- Sm2Si2O7 (space group Fd-3m): ML-r2SCAN lattice contribution to the thermal conductivity at 300 K (directional average, single isotope per element, r2SCAN + BTE) 5.8 W/m-K
- Zr2N2Se (space group P63/mmc): ML-r2SCAN lattice contribution to the thermal conductivity at 300 K (directional average, single isotope per element, r2SCAN + BTE) 19.9 W/m-K
- PtP₂ (platinum phosphide) (space group I4₁22, #98): ML-r2SCAN lattice contribution to the thermal conductivity at 300 K (directional average, single isotope per element, r2SCAN + BTE) 63 W/m-K
- La₂CeIn₃O₆ (lanthanum cerium indium oxide) (space group C2, #5), evaluated at temperature T = 300 K: ML-r2SCAN lattice thermal conductivity κl in the absence of isotopic disorder 1.93 W/m-K
- Mg2GeSiAs4 (space group I-4): ML-r2SCAN+rVV10 lattice contribution to the thermal conductivity at 300 K (directional average, single isotope per element, r2SCAN + BTE) 17.1 W/m-K
- GaSe2 (space group P1): ML-r2SCAN lattice contribution to the thermal conductivity at 300 K (directional average, single isotope per element, r2SCAN + BTE) 4.1 W/m-K
- HgY₂S₄ (mercury yttrium sulfide) (space group Fd-3m, #227): ML-r2SCAN lattice contribution to the thermal conductivity at 300 K (directional average, single isotope per element, r2SCAN + BTE) 2.20 W/m-K
- BaZnIrO₅ (barium zinc iridium oxide) (space group P-1, #2), evaluated at temperature T = 300 K: ML-r2SCAN lattice thermal conductivity κl in the absence of isotopic disorder 3.8 W/m-K
- SrB2C2 (space group I4/mcm): ML-r2SCAN+rVV10 lattice contribution to the thermal conductivity at 300 K (directional average, single isotope per element, r2SCAN + BTE) 42 W/m-K
- NaZn₆GaSn₂S₁₂ (space group P2₁/c, #14): ML-r2SCAN lattice contribution to the thermal conductivity at 300 K (directional average, single isotope per element, r2SCAN + BTE) 2.49 W/m-K
- Ca₃As₂ (calcium arsenide) (space group P-3m1, #164), temperature: 300: ML-r2SCAN+rVV10 lattice contribution to the thermal conductivity at 300 K (directional average, single isotope per element, r2SCAN + BTE) 2.47 W/m-K
- Cd₄ZnSe₅ (cadmium zinc selenide) (space group I-4, #82): ML-r2SCAN lattice contribution to the thermal conductivity at 300 K (directional average, single isotope per element, r2SCAN + BTE) 5.2 W/m-K